Ra3PuSe7 (Imm2, No. 44)
functional: ML-r2SCAN+rVV10
isotope-pure κph at room temperature, averaged over directions (BTE, r2SCAN): 1.14 W m⁻¹ K⁻¹

Sr6Be2ZnO9 (I4/mcm), at 300 K
functional: ML-r²SCAN
isotopically pure lattice thermal conductivity: 2.32 W m⁻¹ K⁻¹

LiZrSbS4 (Imma, No. 74), at 300 kelvin
functional: ML-r²SCAN
isotopically pure lattice thermal conductivity: 2.05 W m⁻¹ K⁻¹

InAsO4 (Pnma, No. 62), at 300 kelvin
functional: ML-r²SCAN
isotopically pure lattice thermal conductivity: 4.6 W m⁻¹ K⁻¹

BiIrS3 (Pnma), temperature: 300
functional: ML-r2SCAN+rVV10
isotope-pure κph at room temperature, averaged over directions (BTE, r2SCAN): 5.5 W m⁻¹ K⁻¹

Hf3SiAg6Te11 (P21212)
functional: ML-r2SCAN+rVV10
isotope-pure κph at room temperature, averaged over directions (BTE, r2SCAN): 0.48 W m⁻¹ K⁻¹

EuGa2Se4 (Cccm), at 300 K
functional: ML-r²SCAN
isotopically pure lattice thermal conductivity: 2.38 W m⁻¹ K⁻¹

K3GdV2O8 (P21/m, No. 11), at 300 kelvin
functional: ML-r²SCAN
isotopically pure lattice thermal conductivity: 0.94 W m⁻¹ K⁻¹

IrMoO4 (I41md, No. 109), at 300 kelvin
functional: ML-r²SCAN
isotopically pure lattice thermal conductivity: 40 W m⁻¹ K⁻¹

ScTiBi3W3SO16 (Cm, No. 8), at 300 kelvin
functional: ML-r²SCAN
isotopically pure lattice thermal conductivity: 1.61 W m⁻¹ K⁻¹

Na3Sc3VO8 (R-3m, No. 166), at 300 kelvin
functional: ML-r2SCAN+U
isotopically pure lattice thermal conductivity: 5.6 W m⁻¹ K⁻¹

Sr2TiO4 (Imma), at 300 K
functional: ML-r²SCAN
isotopically pure lattice thermal conductivity: 2.72 W m⁻¹ K⁻¹

BaSrNbWO6 (F-43m), at 300 K
functional: ML-r2SCAN+U
isotopically pure lattice thermal conductivity: 6.0 W m⁻¹ K⁻¹

CuNiGe2O6 (C2/c), at 300 K
functional: ML-r2SCAN+U
isotopically pure lattice thermal conductivity: 8.4 W m⁻¹ K⁻¹

Ca5P8 (I-4m2, No. 119), at 300 kelvin
functional: ML-r2SCAN+rVV10
isotopically pure lattice thermal conductivity: 3.3 W m⁻¹ K⁻¹

Cr4SeS5 (Iba2), temperature: 300
functional: ML-r2SCAN+rVV10
isotope-pure κph at room temperature, averaged over directions (BTE, r2SCAN): 16.1 W m⁻¹ K⁻¹